# Learned estimates of DFT results for materials that may not exist (not calculations)

Calculations on CuC₂NH₂Br in bilayer form with ML-r2SCAN+rVV10 (remark: this method failed a lab check) yield an interfacial work of separation of 0.269 J/m^2.
With ML-r2SCAN+rVV10, we obtain for ThTe₂Br₂ in bilayer form (remark: this method failed a lab check) an interfacial work of separation of 0.229 J/m^2.
Calculations on AuI in bilayer form with ML-r2SCAN+rVV10 (remark: this method failed a lab check) yield an interfacial work of separation of 0.262 J/m^2.
With ML-r2SCAN+rVV10, we obtain for PbF₄ in bilayer form (remark: this method failed a lab check) an interfacial work of separation of 0.437 J/m^2.
With ML-r2SCAN+rVV10, we obtain for La₂PBr₂ in bilayer form (remark: this method failed a lab check) an interfacial work of separation of 0.203 J/m^2.
Calculations on FeI₃ in bilayer form with ML-r2SCAN+rVV10 (remark: this method failed a lab check) yield an interfacial work of separation of 0.215 J/m^2.
With ML-r2SCAN+rVV10, we obtain for In₂Se₅ in bilayer form (remark: this method failed a lab check) an interfacial work of separation of 0.317 J/m^2.
With ML-r2SCAN+rVV10, we obtain for bilayer MgTl2Se4 (remark: this method failed a lab check) an interfacial work of separation of 0.275 J/m^2.
With ML-r2SCAN+rVV10, we obtain for bilayer GeCl2 (remark: this method failed a lab check) an interfacial work of separation of 0.208 J/m^2.
With ML-r2SCAN+rVV10, we obtain for bilayer OCl2 (remark: this method failed a lab check) an interfacial work of separation of 0.186 J/m^2.
With ML-r2SCAN+rVV10, we obtain for bilayer VNi2Te3 (remark: this method failed a lab check) an interfacial work of separation of 0.357 J/m^2.
With ML-r2SCAN+rVV10, we obtain for As₂SeS in bilayer form (remark: this method failed a lab check) an interfacial work of separation of 0.288 J/m^2.
Calculations on SrHCl in bilayer form with ML-r2SCAN+rVV10 (remark: this method failed a lab check) yield an interfacial work of separation of 0.374 J/m^2.
Calculations on GeSe₂ in bilayer form with ML-r2SCAN+rVV10 (remark: this method failed a lab check) yield an interfacial work of separation of 0.262 J/m^2.
Calculations on ZnC₄H₂O₄(H₂O)₂ in bilayer form with ML-r2SCAN+rVV10 (remark: this method failed a lab check) yield an interfacial work of separation of 0.621 J/m^2.
With ML-r2SCAN+rVV10, we obtain for bilayer ZrNI (remark: this method failed a lab check) an interfacial work of separation of 0.261 J/m^2.